Estimates, from a fitted model

Each compound, then its ML-estimated volume per atom [Å³ per atom]
Sn$_2$BPO$_8$: 12.2
ClF4Si7: 18.7
Pt$_3$Pb$_2$: 19.7
Cs$_9$Cr$_6$InO$_{24}$: 19.9
CeTiPd (P-62m): 21
Ce$_3$TiO$_8$ (Fm-3m, #225): 12.9
MgIrO$_3$: 10.3
VBi0.06Sb1.94NCl14: 28
Cs$_2$LiPO$_4$ (Cmc2$_1$, #36): 17.6
Ge4H6FO6Tb (C2/m): 12.7
LaAgSe2: 26
KSm$_2$Ag$_5$Te$_5$Se: 28
KCdAg$_3$C$_6$N$_6$: 20
potassium aluminum titanium oxide K2AlTiO5: 14.2
KNa3Al4Si4S16: 23
EuCu$_5$Au (R-3m, #166): 15.6
Ca7B14Ir20: 13.4
Ce$_2$B$_4$Ru$_5$ (Pbam, #55): 13.4
Ba$_3$NaNb$_3$TeS$_{13}$: 25
K$_2$MgAs$_2$O$_7$: 15.1
Cs$_3$GdW$_3$O$_{12}$: 18.9
Cu2Ba2Ga2Cr7Sn2O22 (P-3m1): 11.5
CaTlRu: 22
Ce$_2$O$_2$CSN: 17.2